A fitted model's guesses for known or invented materials

ML-r2SCAN+rVV10 run on CsSi3P2 (Cmc2_1) finished: bulk modulus B0 = 47.1 GPa
ML-r²SCAN run on BeBi on amorphous Al2O3 with 7 O/nm² between them (remark: a learned potential made the glass) finished: unrelaxed work of adhesion = 2.69 J/m2
ML-r2SCAN+D3 run on non-crystalline Se-Ge-Te-Sb-S (27 at.% Ge, 21 at.% Te, 16 at.% Sb and 6 at.% S, balance Se) (remark: a learned potential made the glass) finished: energy of formation per atom = -0.09 eV atom⁻¹
ML-HSE run on CoIn(LaO3)2 (Pm) finished: estimated VBM–CBM gap = 3.20 eV
ML-r²SCAN run on LaSc(AsO4)2 (P-3m1) finished: estimated VBM–CBM gap = 4.29 eV
ML-GW (G0W0 from r2SCAN) run on RbScF4 (P1) finished: estimated VBM–CBM gap = 11.10 eV
ML-r2SCAN and r2SCAN+rVV10 run on TlScS2 (R-3m) finished: static relative permittivity = 27.6
ML-GGA-PBEsol run on Y2Ti3Ga (P-421m) finished: modulus of rigidity (G) = 33.3 GPa
ML-r2SCAN+rVV10 with HSE06 band edges run on NdGa2 (10-11) [P6/mmm]/La2SiO5 (10-1) [P2_1/c] stack (remark: this method failed a lab check; 4f levels left out) finished: φBn = 2.13 eV
ML-r2SCAN+U run on KCrF4 (Cmcm) finished: formation energy per atom = -3.11 eV atom⁻¹
ML-r2SCAN+rVV10 run on La6Sb3P2Se (C2/m) finished: modulus of rigidity (G) = 39.3 GPa
ML-r²SCAN run on Tc2FeSi (Pmn2_1), neutral Fe vacancy defect, Fe-rich finished: formation energy = 1.44 eV
ML-r²SCAN run on Cs2Mo2O7 (P-1) (remark: without LO-TO splitting) finished: highest phonon wavenumber at q = 0 (without LO–TO splitting) = 956 1/cm
ML-HSE run on ZnSiO3 (R-3) finished: estimated VBM–CBM gap = 6.02 eV
an ML model of a dielectric-dependent hybrid + spin-orbit coupling run on BaSn0.75Ge0.25O3/LaLuO3, strained to LaIn0.25Y0.75O3 (001) (remark: this method failed a lab check) finished: conduction band offset ΔEc (positive if lower in BaSn0.75Ge0.25O3) = 3.95 eV
ML-r²SCAN run on BaIn3NiBi3 (Pca21) finished: modulus of rigidity (G) = 16.6 GPa